Surrogate-model predictions

ML-HSE06 gives the Al_Si-Sn_C pair in 4H-SiC (remark: shallow levels aren't counted) a +1/0 charge-state transition energy above the VBM of 0.9 eV.

surrogate HSE06 gives a complex of Mg at a site normally held by In and one S atom in place of a host O atom at nearest-neighbour separation in bixbyite In2O3 (remark: shallow levels aren't counted) a +1/-1 ionization level above the VBM of 2.14 eV.

estimated HSE06 gives the Ba_Si-Ni_i pair in zinc-blende SiGe (an ordered alloy) (remark: shallow levels aren't counted) a location of ε(+1/0) above the valence band edge of 0.09 eV.

ML-HSE06 gives the nearest-neighbour pair of K at a site normally held by Zr and substitutional Sr on the Zr site in baddeleyite (ZrO2) (remark: shallow levels aren't counted) a -3/-5 ionization level above the VBM of 2.46 eV.

surrogate HSE06 gives one P atom in place of a host N atom in the first coordination shell of Sc on the Al sublattice in wurtzite AlN (remark: shallow levels aren't counted) a thermodynamic +2/+1 level above the valence band of 0.7 eV.

ML-predicted HSE06 gives a missing Hf atom beside an Al_Zr substitution in HfZrO4 (Pc) (an ordered alloy) (remark: shallow levels aren't counted) a ε(-3/-5) above the valence band maximum of 2.19 eV.

ML-HSE06 gives substitutional C on the N site and Zr at a site normally held by Ga side by side in wurtzite GaN (remark: shallow levels aren't counted) a ε(+1/0) referenced to the valence band edge of 0.34 eV.

ML-predicted HSE06 gives one Cd atom in place of a host Si atom with the N_O substitutional defect as its nearest neighbour in α-quartz SiO2 (remark: shallow levels aren't counted) a transition level for -1/-2 relative to the VBM of 4.65 eV.

estimated HSE06 predicts that Si on the La sublattice and an extra Cr atom between lattice sites on neighbouring sites in hexagonal La2O3 (P-3m1) (remark: shallow levels aren't counted) has a (+7/+5) level measured from the valence band maximum of 0.42 eV.

surrogate HSE06 gives the 1NN complex of a single Te atom replacing S with a single N atom replacing S in 2H-MoS2 (P63/mmc) (remark: shallow levels aren't counted) a transition level above valence band (0/-1) of 0.27 eV.

ML-estimated HSE06 gives the nearest-neighbour pair of F on the O sublattice and C at a site normally held by O in rhombohedral LaAlO3 (remark: shallow levels aren't counted) a position of the +3/+1 level above the VBM of 2.49 eV.

ML-predicted HSE06 predicts that the nearest-neighbour pair of a single O atom replacing Ge and the Zr_Ge substitutional defect in diamond-cubic Ge (remark: shallow levels aren't counted) has a 0/-1 level relative to the VBM of 0.6 eV.

ML-estimated HSE06 predicts that a single Cl interstitial immediately neighbouring a single Cd atom replacing Si in silicon (remark: shallow levels aren't counted) has a 0/-1 ionization level above the VBM of 0.6 eV.

estimated HSE06 predicts that In on the Sn sublattice as a nearest neighbour of a single In atom replacing Sn in rutile SnO2 (remark: shallow levels aren't counted) has a -1/-2 level, VBM-referenced of 1.26 eV.

ML-estimated HSE06 predicts that the B-on-Mg substitution and Cd on the Mg sublattice on neighbouring sites in rock-salt MgO (remark: shallow levels aren't counted) has a ε(+1/0) − E_V of 5.41 eV.

ML-predicted HSE06 gives a complex of Ba at a Si site and F in place of one O atom in hafnon (HfSiO4) (remark: shallow levels aren't counted) a ε(+3/+2) above the valence band maximum of 0.14 eV.